Estimated by a model fitted to DFT

zinc-blende SiC, vanadium substitutional on silicon adjacent to a vanadium substitutional on carbon; surrogate HSE06; complex binding energy (positive = bound) for neutral pair from neutral constituents: 1.51 eV
cubic BN, Li_i interstitial beside Cu in place of one B atom; ML-predicted HSE06; binding energy (positive if they attract) (Cu_B(0) + Li_i(+1) → Cu_B–Li_i(+1)): 0.95 eV
monoclinic ZrO2, extra Mn atom between lattice sites next to W on the Zr sublattice; surrogate HSE06; complex binding energy for total charge +2: 0.39 eV
α-Ge, Cr in place of one Ge atom paired with interstitial Na; estimated HSE06; neutral binding energy: 0.19 eV
ZnTe in F-43m, N on Te's site next to Ti on Zn's site; ML-predicted HSE06; binding energy for N_Te(-1) + Ti_Zn(+2) → N_Te–Ti_Zn(+1): 0.87 eV
zinc-blende SiGe in F-43m, As on Si's site next to Bi on Si's site, an ordered alloy; estimated HSE06; stabilization energy of the pair in As_Si(+1) + Bi_Si(+1) → As_Si–Bi_Si(+2): -0.24 eV
zinc-blende CdTe, Na_Cd-Fe_i complex; ML-predicted HSE06; binding energy evaluated at the conduction band's bottom: 0.15 eV
hexagonal La2O3, substitutional Y on the La site immediately neighbouring Ga at a site normally held by La; estimated HSE06; binding energy for Ga_La(+1) + Y_La(0) → Ga_La–Y_La(+1): 0.16 eV
silicon, interstitial Cl next to interstitial Fe; ML-predicted HSE06; binding energy associated with Cl_i(+1) + Fe_i(+1) → Cl_i–Fe_i(+2): 0.01 eV
zinc-blende ZnSe, nearest-neighbour configuration of an extra Li atom between lattice sites and O at an interstitial site; ML-HSE06; fixed-charge binding energy for Li_i(+1) + O_i(0) → Li_i–O_i(+1): 0.29 eV
In0.5Ga0.5As, with In and Ga in alternate (001) planes (the real alloy is mostly random), one Ba atom in place of a host Ga atom with Hf substituting for Ga as its nearest neighbour; surrogate HSE06; binding energy of the pair in charge state +2: -0.07 eV
CaF2 in Fm-3m, Si_F-Ti_Ca complex; ML-HSE06; complex binding energy, Si_F(0) + Ti_Ca(+1) → Si_F–Ti_Ca(+1): 2.77 eV